# Neural-network predictions for possibly hypothetical materials (not simulated directly)

The gold–indium anti-site defect pair in cubic Au1 Ca1 In1 (No. 216) (charge: 0) was studied in ML-r²SCAN+rVV10, where its close anti-site pair energy equals 0.9 eV. Within ML-r2SCAN meta-GGA, orthorhombic Ag5 P1 Pd6 (No. 71) is found to have a plasma energy of 4.4 eV.